# ML estimates for materials that may not exist (not first-principles results)

Q: What does ML-r²SCAN give for orthorhombic Sr₂Fe₃O₃Se₂(100) in No. 55 (from the bulk band edges)?
A: The valence band maximum below the vacuum level is 3.71 eV.

Task: estimate the ML-HSE06 result for the (10-12) surface of Sr6AlN5 in P63/mcm (from the bulk band edges).
Answer: valence band maximum below the vacuum level 2.43 eV

Task: estimate the ML-HSE06 result for the (001) surface of Na2CdPtO4 in P2/m (from the bulk band edges).
Answer: valence band maximum below the vacuum level 2.63 eV

Task: estimate the ML-HSE06 result for rhombohedral KDySe₂(101̄7) in No. 166 (from the bulk band edges) (remark: 4f levels left out).
Answer: valence band maximum below the vacuum level 4.92 eV

Task: estimate the ML-HSE06 result for monoclinic Ag₂CdSiS₂Se₂(001) in No. 5 (from the bulk band edges).
Answer: valence band maximum below the vacuum level 5.73 eV

Task: estimate the ML-HSE06 result for orthorhombic Ag₂TiSe₃(001) in No. 19 (from the bulk band edges).
Answer: valence band maximum below the vacuum level 6.02 eV

Q: What does ML-r²SCAN give for tetragonal GaOF(001) in No. 129 (from the bulk band edges)?
A: The valence band maximum below the vacuum level is 9.17 eV.

Q: What does ML-HSE06 give for the (0001) surface of CaCdSe2 in P63/mmc (from the bulk band edges)?
A: The valence band maximum below the vacuum level is 6.23 eV.

Task: estimate the ML-r²SCAN result for monoclinic KNaMg₃O₄(001) in No. 8 (from the bulk band edges).
Answer: valence band maximum below the vacuum level 3.06 eV

Q: What does ML-r²SCAN give for the (100) surface of Si15SnGe12 in P2/m (from the bulk band edges)?
A: The valence band maximum below the vacuum level is 4.75 eV.

Task: estimate the ML-r2SCAN+U result for triclinic Mn₂ScSbO₆(010) in No. 1 (from the bulk band edges).
Answer: valence band maximum below the vacuum level 5.40 eV

Task: estimate the ML-HSE06 result for orthorhombic Na₂ZnIrO₄(110) in No. 31 (from the bulk band edges).
Answer: valence band maximum below the vacuum level 4.63 eV

Task: estimate the ML-r2SCAN+U result for orthorhombic MnGeSb₂O₈(130) in No. 65 (from the bulk band edges).
Answer: valence band maximum below the vacuum level 5.95 eV

Q: What does ML-HSE06 give for rhombohedral MgGa₄Sb₄Se(0001) in No. 160 (from the bulk band edges)?
A: The valence band maximum below the vacuum level is 4.53 eV.

Task: estimate the ML-HSE06 result for tetragonal Cu₂HgTiSe₄(101) in No. 121 (from the bulk band edges).
Answer: valence band maximum below the vacuum level 5.77 eV

Q: What does ML-HSE06 give for monoclinic InGeO₃(401) in No. 12 (from the bulk band edges)?
A: The valence band maximum below the vacuum level is 7.02 eV.

Task: estimate the ML-HSE06 result for monoclinic BiInS₃(100) in No. 11 (from the bulk band edges).
Answer: valence band maximum below the vacuum level 6.52 eV

Task: estimate the ML-r²SCAN result for rhombohedral BaSr₂V₂O₈(0001) in No. 166 (from the bulk band edges).
Answer: valence band maximum below the vacuum level 4.92 eV

Q: What does ML-HSE06 give for orthorhombic Sr₂Al₆PdO₁₂(013) in No. 22 (from the bulk band edges)?
A: The valence band maximum below the vacuum level is 6.63 eV.

Task: estimate the ML-r²SCAN result for the (001) surface of KAsSe in Pnma (from the bulk band edges).
Answer: valence band maximum below the vacuum level 4.00 eV

Q: What does ML-r2SCAN+rVV10 give for cubic potassium selenide(331) in No. 225 (from the bulk band edges)?
A: The valence band maximum below the vacuum level is 3.98 eV.

Task: estimate the ML-r2SCAN+rVV10 result for tetragonal Cu₄HfSe₄(103) in No. 121 (from the bulk band edges).
Answer: valence band maximum below the vacuum level 5.09 eV

Q: What does ML-r²SCAN give for the (001) surface of KS3O6N in Pmna (from the bulk band edges)?
A: The valence band maximum below the vacuum level is 6.88 eV.

Task: estimate the ML-r²SCAN result for monoclinic tin(II) phosphite(010) in No. 9 (from the bulk band edges).
Answer: valence band maximum below the vacuum level 6.22 eV